Approximate values from a learned model for possibly hypothetical materials (not calculations)

When Pr2ZrAl3 (space group P-3m1) is calculated with ML-r2SCAN, the plasma frequency is 2.90 eV. When a Zr vacancy defect (VZr) in PbZr3O8 (space group P-1, No. 2) is calculated with ML-r2SCAN with HSE06 band edges (remark: further charges may be stable), the transition level above valence band (0/-1) is 1.71 eV.